A fitted model's guesses for real and hypothetical materials:

formula	symmetry	method	ħω_p [eV]
Fe5Rh4Al	Amm2	ML-r²SCAN	4.48
ZrTiNb	No. 12	ML-r²SCAN	3.40
RuNbPt4	C2/m	ML-r²SCAN	4.72
Pd₈Ge₃	No. 147	ML-r²SCAN	3.42